Surrogate-model predictions

According to ML-HSE06 hybrid DFT, Zn on Si's site next to interstitial F in 4H-SiC (P63mc) (remark: shallow levels aren't counted) has an E(0/−) - E_VBM of 0.75 eV.
According to surrogate HSE06 hybrid DFT, chlorine at the oxygen position neighboring bromine at the oxygen position (Cl_O–Br_O) in wurtzite ZnO has an association energy for (Br_O–Cl_O)^2+ from Br_O^+ + Cl_O^+ (positive = bound) of -0.46 eV.
According to estimated r2SCAN meta-GGA, migration of the Cr_C–V_C pair in diamond-cubic C (Fd-3m) (1- charge state) has a migration barrier of 7.74 eV.
At the ML-predicted r2SCAN meta-GGA level, Y migration by the vacancy mechanism in HfO2 (P21/c) (monoclinic, on Hf's site, paired with a vacancy of Hf, charge -5) shows a migration barrier of 2.88 eV.
According to ML-estimated HSE06 hybrid DFT, Ag on Hf's site next to Li on Zr's site in HfZrO4 (Pc) (an ordered alloy) has an association energy for Fermi energy at the conduction band edge (positive = bound) of -1.01 eV.
At the surrogate HSE06 hybrid DFT level, lithium at the aluminum position neighboring fluorine at the oxygen position (Li_Al–F_O) in α-Al2O3 (R-3c) shows an association energy for (F_O–Li_Al)^0 from F_O^+ + Li_Al^- (positive = bound) of 1.18 eV.
At the ML-estimated HSE06 hybrid DFT level, As on Hf's site next to interstitial Ni in HfSiO4 (I41/amd) (remark: shallow levels aren't counted) shows an E(0/−) - E_VBM of 4.1 eV.
At the ML-estimated HSE06 hybrid DFT level, magnesium at the indium position neighboring beryllium at the indium position (Mg_In–Be_In) in bixbyite In2O3 shows an association energy for (Be_In–Mg_In)^0 from Be_In^+ + Mg_In^- (positive = bound) of 0.84 eV.
At the ML-predicted HSE06 hybrid DFT level, silicon at the nitrogen position neighboring carbon at the gallium position (Si_N–C_Ga) in alpha-GaN shows an association energy for Fermi energy at mid-gap (positive = bound) of 2.47 eV.
At the surrogate HSE06 hybrid DFT level, migration of the C_O–V_O pair in garnet Y3Al5O12 (Ia-3d) (2- charge state) shows a migration barrier of 3.65 eV.
At the ML-HSE06 hybrid DFT level, boron at the tungsten position neighboring arsenic at the selenium position (B_W–As_Se) in 2H-WSe2 (P63/mmc) shows an association energy for neutral defects (positive = bound) of 0.61 eV.
According to ML-r2SCAN meta-GGA, indium interstitial migration in rutile GeO2 (P42/mnm) (3+ charge state) has a migration barrier of 0.5 eV.